These calculated values have been blurred a little, so none is exact.

Question: For the Mg_Al–F_O pair in theta-aluminium oxide, what is the (+1/0) level relative to the valence band maximum in approximate HSE06? Answer: about 0.22 eV.
The approximate r²SCAN functional places the (+1/-1) level relative to the valence band maximum for the O_i–Zr_La pair in A-type lanthanum(III) oxide at about 1.20 eV.
For reference, the approximate r²SCAN (0/-1) level relative to the valence band maximum for Ge on Si's site next to a vacancy of O in α-quartz SiO2 (P3221) is 6.0 eV.
The approximate HSE06 result for the (+1/-1) level relative to the valence band maximum of F on O's site next to Mg on Ti's site in anatase TiO2 (I41/amd) (remark: the host may rearrange around F_O–Mg_Ti(+1)) is about 1.44 eV.
If you need the (-3/-4) level relative to the valence band maximum for the Zr_Hf–Ta_Hf pair in orthorhombic hafnium dioxide (HfO2) (#29) (remark: some electrons of Ta_Hf–Zr_Hf(-4) may be the host's own), approximate PBE0 gives about 5.9 eV.
In the approximate HSE06 description of the C_Si–As_Si pair in elemental silicon (Si), the (+1/0) level relative to the valence band maximum is about 1.0 eV.
According to approximate HSE06, the (+2/0) level relative to the valence band maximum for the P_Si–P_Si pair in hafnon (hafnium(IV) silicate) equals 5.3 eV.
The approximate HSE06 functional places the (+1/0) level relative to the valence band maximum for the H_i–N_O pair in rutile tin(IV) oxide at 0.32 eV.
If you need the (+6/+5) level relative to the valence band maximum for the Ta_Hf–N_O pair in monoclinic hafnium dioxide (remark: N_O–Ta_Hf(+6) has rearranged away from the named sites; N_O–Ta_Hf(+6) may not be converged; the host may rearrange around N_O–Ta_Hf(+5)), approximate PBE0 gives 0.92 eV.
Modelling the F_O–B_Be pair in wurtzite beryllium monoxide (remark: B_Be–F_O can rearrange into a lower defect) with approximate PBE0, one finds that the (+2/+1) level relative to the valence band maximum is 6.81 eV.
Density functional theory with approximate r²SCAN puts the (+1/0) level relative to the valence band maximum for F on O's site next to N on O's site in rutile GeO2 (P42/mnm) at 0.8 eV.
